Machine-learning estimates, not calculations

compound; space group; case; method; remark; result
wurtzite GaN; -; nearest-neighbor pair of a Co_i interstitial and a Si_Ga substitution; ML-predicted HSE06; shallow levels aren't counted; ε(+3/+2) − E_V 0.78 eV
2H-AlN; -; one Fe atom in place of a host Al atom next to substitutional Sc on the Al site; ML-estimated HSE06; -; binding energy (positive if they attract) (Fe_Al(+1) + Sc_Al(0) → Fe_Al–Sc_Al(+1)) 0.12 eV
bixbyite In2O3; Ia-3; one Mo atom in place of a host In atom immediately neighbouring a single P atom replacing O; ML-predicted HSE06; shallow levels aren't counted; transition level above valence band (+8/+7) 0.66 eV
polar orthorhombic HfO2; -; Mo at a Hf site paired with Ti at a Hf site; ML-predicted HSE06; -; binding energy for all-neutral constituents 0.08 eV
α-Al2O3; -; B on the Al sublattice and one Zr atom in place of a host Al atom on neighbouring sites; ML-HSE06; shallow levels aren't counted; position of the 0/-1 level above the VBM 6.34 eV
anatase TiO2; I41/amd; complex of Al replacing a Ti atom and a Li_i interstitial; ML-estimated HSE06; -; binding energy for all-neutral constituents 3.19 eV
4H-SiC; -; Sc in place of one Si atom next to a Fe interstitial; estimated HSE06; -; binding energy of the neutral pair 2.65 eV
zinc-blende BN; -; nearest-neighbor pair of a missing B atom and F substituting for N; ML-estimated HSE06; -; fixed-charge binding energy (q = +1) 4.14 eV
α-quartz SiO2; -; Cu_Si-F_i complex; ML-estimated HSE06; shallow levels aren't counted; transition level above valence band (+1/0) 0.63 eV